Calculated results with some random noise added

According to approximate HSE06, Ca on Zr's site next to Ti on Zr's site in monoclinic ZrO2 (remark: the host may rearrange around Ca_Zr–Ti_Zr(0); the host may rearrange around Ca_Zr(0)) has a binding energy (positive if they attract) (between neutral defects) of 0.24 eV.
At the approximate HSE06 level, O on N's site next to O on N's site in wurtzite AlN (space group P63mc) shows a pair binding energy at total charge -2 of 0.65 eV.
At the approximate HSE06 level, the first-neighbour pair formed by an interstitial H atom and Mg on the Si sublattice in α-quartz SiO2 (remark: the host may rearrange around Mg_Si(0)) shows a binding energy (positive if they attract) (between neutral defects) of 5.91 eV.
According to approximate HSE06, O substituting for As paired with the As vacancy in zinc-blende GaAs (space group F-43m) (remark: the host may rearrange around O_As–v_As(0); O_As–v_As can rearrange into a lower defect; v_As can rearrange into a lower defect) has a neutral-state association energy of 1.14 eV.
At the approximate HSE06 level, a complex of Al on the Ti sublattice and Mg at a site normally held by Ti at nearest-neighbour separation in tetragonal SrTiO3 (remark: sensitive to the host's soft mode; the perfect host can distort, which the reference lacks; the host may rearrange around Mg_Ti(0)) shows a reaction energy gain for Al_Ti(-1) + Mg_Ti(0) → Al_Ti–Mg_Ti(-1) of -0.1 eV.
At the approximate HSE06 level, Ag on Zn's site next to N on O's site in wurtzite ZnO shows a binding energy when E_F lies at mid-gap of 0.45 eV.
At the approximate HSE06 level, interstitial N next to interstitial N in monoclinic HfO2 (space group P21/c) (remark: N_i can rearrange into a lower defect) shows a pair binding energy at total charge -1 of 2.61 eV.
At the approximate HSE06 level, lanthanum in place of one aluminum atom next to a Cu_i interstitial in alpha-Al2O3 (space group R-3c) shows a binding energy with pair and constituents neutral of 1.29 eV.
At the approximate HSE06 level, the Li_Ga-V_O complex in β-Ga2O3 (space group C2/m) shows a binding energy (positive if they attract) (Li_Ga(-2) + v_O(0) → Li_Ga–v_O(-2)) of 1.14 eV.
According to approximate HSE06, a complex of a Sc_Hf substitution and Ta in place of one Hf atom in Hf0.5Zr0.5O2 in hafnia's polar orthorhombic form, with Hf and Zr in alternate (001) planes has a binding energy (positive if they attract) (between neutral defects) of 3.89 eV.
According to approximate HSE06, Zn in place of one Si atom paired with a Cr interstitial in diamond cubic Si (space group Fd-3m) has a fixed-charge binding energy (q = +1) of 1.72 eV.
At the approximate HSE06 level, a C vacancy beside Ge on the Si site in 4H-SiC shows an equilibrium binding energy at the conduction band's bottom of 0.62 eV.